The following values are all machine-learning estimates of the named functional's results, rather than calculations or measurements. Some random noise has been added.

The ML-estimated r2SCAN+rVV10 data give the interfacial work of separation (both surfaces relaxed, impurity retained by the one that binds it more strongly) for the Sc(0001)-on-TaN-ended Ta2N(11-21) (ε-Fe2N structure) interface carrying 0.45 ML of F (remark: this method has passed no lab check, and failed one on pairs that react) as 2.9 J/m2.
Going by ML-estimated r2SCAN, the relaxed interfacial work of separation for the Ag(001)/SrMoO3(110) (cubic perovskite structure) stack with 9.8e14 B atoms per square centimetre between the layers (remark: not checked against measurements) should be about 1.5 J/m².
Applied to PtSi(111) (MnP structure) covered first with 9.8e14 O atoms per square centimetre and then with Sn(100) (remark: this method has passed no lab check, and failed one on pairs that react), ML-estimated r2SCAN+rVV10 gives the relaxed interfacial work of separation as about 0.86 J/m².
For the impurity-modified work of separation of Al3Sc(111) bonded to TiSi2(001) (C49 structure) with C at 0.50 monolayer coverage in between (remark: this method has passed no lab check, and failed one on pairs that react), ML-estimated r2SCAN+rVV10 yields 2.2 J/m2.
Density functional theory with ML-estimated r2SCAN puts the relaxed work of adhesion for the CuZn(110)/rock salt-type ZrN(001) interface after the addition of an amount of N equivalent to 1/3 ML (remark: not checked against measurements) at about 1.9 J/m².
Within ML-estimated r2SCAN+rVV10, the relaxed separation energy per unit area for an overlayer of Sn(100) on MoO2(100) (tugarinovite structure) with an amount of N equivalent to 1 ML at the buried interface (remark: this method has passed no lab check, and failed one on pairs that react) comes to 0.3 J/m².
For the Zn(0001)/Ti-ended Ti2AlC(0001) (211 MAX structure) stack with 1.2e15 F atoms per square centimetre between the layers (remark: not checked against measurements), the work of separation (relaxed, with the impurity staying on whichever surface gives the lower energy) at the ML-estimated r2SCAN level of theory is 0.0 J/m2.
